Approximate values from a learned model for materials that may not exist (not first-principles results)

Formula & Space group & Method & Result \\
\hline
Ca$_2$NiSbN & P2$_1$/m & ML-r2SCAN+rVV10 & reflectance (λ = 450 nm) 34.6 % \\
KCd(BO$_2$)$_3$ & R3 & ML-r2SCAN meta-GGA & maximum piezoelectric energy-harvesting figure of merit (FOM) 2.31 GPa \\